formula	space group	functional	result
rhombohedral H12 O12 P6 Sn1 Sr1	R3̄, no. 148	ML-DFT-HSE06	electronic dielectric constant 2.44
monoclinic Cl2 O2 Pb2 Zn1	C2/m, no. 12	ML-r2SCAN+rVV10	predicted energy gap 2.90 eV
(1 1 0)-oriented monoclinic Se12 V7 surface	C2/m, no. 12	an ML model of the study of adsorption in HSE06 (starting from r2SCAN's structures)	ΔE_ads(CO) at the HSE06 level -0.73 eV
(112̄0)-oriented trigonal Hf1 N2 Nb1 surface	P3m1, no. 156	ML-DFT-r2SCAN	WF 3.30 eV